Estimates from a network trained on simulations for known or invented materials (not calculations):

| formula | symmetry | functional | result |
|---|---|---|---|
| W2C (101) [Pbcn] deposited on BiNbO4 (010) [Pnna] | - | ML-r2SCAN+rVV10 | interface dipole 1.5 eV |
| CuCo2Ga3 | Cmmm | ML-r2SCAN | largest spin moment within a sphere 1.1 μB |
| Na2CaV6GeS14 | P1 | ML-r2SCAN | size of hydrostatic d 4.4 pC/N |
| HfCoB3 | Cmcm | ML-r2SCAN | resistivity times mean free path along worst axis 44 ×10⁻¹⁶ Ω m² |